A fitted model's guesses for real and hypothetical materials.

## rutile-type SiO2(110)/Bi(0001) interface
ML-r2SCAN+rVV10 results
remark: this method failed a lab check
adhesion work (no more than twice the surface energy of the metal): 0.318 J/m²

## Pb4PdTi2Se4S3 (space group P2/m, No. 10)
ML-r2SCAN+rVV10 results
universal anisotropy factor AU: 1.35

## NiLaSi (space group P21/c, No. 14)
ML-r2SCAN meta-GGA results
λ × ρ0: 34.1 ×10⁻¹⁶ Ω m²

## VNbO5 (space group P4/nmm, No. 129)
ML-r2SCAN meta-GGA results
estimated dE_g/d ln V: -0.21 eV

## ZnSnP2(100)/Pb2ZrTiO6(100) [perovskite (110)] junction
ML-r2SCAN+rVV10 results
interface dipole Δ: 0.56 eV

## PuPaBr6 (space group C2/m, No. 12)
ML-r2SCAN+rVV10 results
D_calc: 5.57 g/cc

## Mg2Pd8P (space group P4/mmm)
ML-r2SCAN meta-GGA results
remark: probably metallic, and in good metals electrons carry most of the heat
κ_min: 0.88 W/m-K

## Al2Mg3Se6 (space group R3, No. 146)
ML-HSE06 hybrid DFT results
sub-bandgap reflectance: 0.133

## Cu3Sr2Si (space group Cm, No. 8)
ML-r2SCAN meta-GGA results
width of the photon-energy range with hyperbolic dispersion: 0.000 eV

## PdZr2As4 (space group P-3, No. 147)
ML-r2SCAN meta-GGA results
imaginary dielectric function ε2 (interband only) at 1.5 eV: 26.4

## TaCoCa2O6 (space group Fm-3m, No. 225)
ML-r2SCAN+U results
F_vib(1000 K): -215 meV per atom

## Ag2TeBr6 (space group R-3, No. 148)
ML-r2SCAN meta-GGA results
electronic band gap at the r2SCAN level without SOC: 2.20 eV

## Mg4Tl7Bi (space group C2/m)
ML-r2SCAN meta-GGA results
average volume per atom: 27.3 Å3/atom

## PtGe15O32 (space group C2, No. 5)
ML-r2SCAN meta-GGA results
first-moment Debye temperature: 854 K

## BiAg7F13 (space group Pm, No. 6)
ML-r2SCAN meta-GGA results
T_lum (film thickness 10 nm): 93 %

## Np2TiO7 (space group C2/m, No. 12)
ML-r2SCAN meta-GGA results
stiffness coefficient c66: 40.5 GPa

## TeV3O9 (space group Cc, No. 9)
ML-r2SCAN+U results
separation between the lowest conduction band and the next one of the same spin: 0.07 eV

## Pd6Te (space group P-31c, No. 163)
ML-r2SCAN meta-GGA results
minimum unscreened plasma energy over polarizations: 3.21 eV

## GaFeNiZnO5 (space group Pm, No. 6)
ML-r2SCAN+U results
stiffness coefficient c33: 274 GPa

## Pd5Zr4Sr (space group P4/mmm, No. 123)
ML-r2SCAN meta-GGA results
reflectivity for light of wavelength 450 nm: 33.3 %

## AlV4MgC2 (space group P-6m2, No. 187)
ML-r2SCAN meta-GGA results
ratio of absorption cross-section to particle volume for a small sphere suspended in water at wavelengths of 700 to 1350 nm: 5.60 μm²/μm³

## La2O6S (space group C2/c, No. 15), N_O, growth conditions most conducive to defect formation
ML-r2SCAN with HSE06 band edges results
remark: further charges may be stable
ΔEf(q = +2) with the Fermi energy at the VBM: 0.45 eV

## BaCuTa2O7 (space group P21/c)
ML-r2SCAN shifted to the HSE06 gap results
zero-frequency electronic birefringence Δn(0): 0.081

## CuSrGe (space group P63mc, No. 186)
ML-r2SCAN meta-GGA results
optical dielectric constant (imaginary part, 633 nm): 13.2